{"compound": "Sr2Zn3Fe5SnAs", "space_group": "R3m, No. 160", "method": "ML-r²SCAN+rVV10", "E_form [eV per atom]": -0.15}
{"compound": "Fr2NiO2", "space_group": "I41/amd", "method": "ML-r²SCAN+rVV10", "E_form [eV per atom]": -1.19}
{"compound": "Mn3TeAu2O7", "space_group": "R-3m", "method": "ML-r²SCAN+U", "E_form [eV per atom]": -1.36}
{"compound": "TiMo6Se6S2", "space_group": "R-3, No. 148", "method": "ML-DFT (r2SCAN)", "E_form [eV per atom]": -0.76}
{"compound": "Al6W11Sb6S22", "space_group": "P-6, No. 174", "method": "ML-r²SCAN+rVV10", "E_form [eV per atom]": -0.77}
{"compound": "Cs2AmO4", "space_group": "I4/mmm", "method": "ML-r²SCAN+rVV10", "E_form [eV per atom]": -2.18}
{"compound": "Sr2Fe4In3Sn", "space_group": "P-4m2, No. 115", "method": "ML-DFT (r2SCAN)", "E_form [eV per atom]": -0.03}
{"compound": "La9In3O2", "space_group": "P-3m1, No. 164", "method": "ML-DFT (r2SCAN)", "E_form [eV per atom]": -1.20}